Machine-learning estimates, not calculations

surrogate HSE06 gives the nearest-neighbour configuration of one Zn atom in place of a host Si atom and a single N interstitial in silicon a binding energy for Zn_Si(-1) + N_i(+1) → Zn_Si–N_i(0) of 1.55 eV.

ML-estimated HSE06 predicts that F on O's site next to interstitial Be in α-quartz SiO2 has a binding energy (positive if they attract) (Fermi level at the valence band's top) of -1.64 eV.

ML-HSE06 predicts that As on the In sublattice next to C occupying one O site in bixbyite In2O3 has a binding energy (positive if they attract) (As_In(+2) + C_O(+2) → As_In–C_O(+4)) of 1.54 eV.

ML-HSE06 gives a nearest-neighbor pair of Zr replacing an Al atom and substitutional Ba on the Al sublattice in α-Al2O3 a binding energy evaluated at the valence band's top of -0.09 eV.

ML-predicted HSE06 gives Ba on Zr's site next to Ni on Zr's site in baddeleyite (ZrO2) a stabilization energy of the pair in Ba_Zr(0) + Ni_Zr(-1) → Ba_Zr–Ni_Zr(-1) of 1.57 eV.

ML-HSE06 predicts that a complex of La on the Zr sublattice and one Sb atom in place of a host Hf atom at nearest-neighbour separation in HfZrO4 [Pc] (an ordered alloy) has a binding energy associated with La_Zr(0) + Sb_Hf(+1) → La_Zr–Sb_Hf(+1) of 0.2 eV.

ML-predicted HSE06 gives Ge on Ga's site next to Si on As's site in zinc-blende GaAs an equilibrium binding energy at mid-gap of 0.58 eV.

ML-predicted HSE06 predicts that the Ca_W-N_S pair in tungstenite (WS2) [P63/mmc] has a binding energy associated with Ca_W(0) + N_S(0) → Ca_W–N_S(0) of 0.77 eV.

ML-predicted HSE06 predicts that the nearest-neighbour pair of P on the Ge sublattice and the Cu_Ge substitutional defect in germanium has a binding energy (Fermi level at the valence band's top) of 0.73 eV.

ML-estimated HSE06 predicts that a single N interstitial and an interstitial Li atom on neighbouring sites in bixbyite Y2O3 has a fixed-charge binding energy (q = +4) of -0.47 eV.

surrogate HSE06 predicts that one Fe atom in an interstitial position in the first coordination shell of the Zn_Ga substitutional defect in wurtzite GaN has a binding energy (positive if they attract) (Zn_Ga(-1) + Fe_i(+2) → Zn_Ga–Fe_i(+1)) of 1.55 eV.

ML-predicted HSE06 predicts that the Zn_Ga-Cl_i pair in zinc-blende GaP has a fixed-charge binding energy for Zn_Ga(-1) + Cl_i(+1) → Zn_Ga–Cl_i(0) of 0.7 eV.